Approximate values: calculated results with some random noise added.

What does approximate r2SCAN give for the diffusion activation energy Q of diffusion of Ta-site Cr via Ta vacancies in bcc tantalum (Im-3m, cubic)? about 3.60 eV.
Next is Zr migration by the vacancy mechanism in Ag (Fm-3m, fcc, on Ag's site, paired with a vacancy of Ag), where approximate r2SCAN puts the diffusion activation energy Q at 0.82 eV.
The approximate r2SCAN data give the diffusion activation energy Q for diffusion of Ru-site Cu via Ru vacancies in hcp ruthenium (P63/mmc, hexagonal) as 5.03 eV.
The approximate r2SCAN data give the diffusion activation energy Q for diffusion of Rh-site Au via Rh vacancies in fcc rhodium (Fm-3m, cubic) as about 3.0 eV.
Based on approximate r2SCAN, the diffusion activation energy Q for Sn migration by the vacancy mechanism in W (Im-3m, bcc, on W's site, paired with a vacancy of W) is estimated at about 5.09 eV.
Based on approximate r2SCAN, the diffusion activation energy Q for diffusion of Pt-site Ti via Pt vacancies in fcc platinum (Fm-3m, cubic) (remark: The lowest form has the vacancy as far from the guest as the definition allows, so they may repel, and be kept together only by the definition) is estimated at about 1.82 eV.
